Machine-learning estimates, not calculations

At the surrogate DFT-HSE06 level, the Y–Mo complex (Y_Ga–Mo_Ga) in ZB GaAs shows a binding energy (positive if they attract) (Mo_Ga(+1) + Y_Ga(0) → Mo_Ga–Y_Ga(+1)) of 0.11 eV.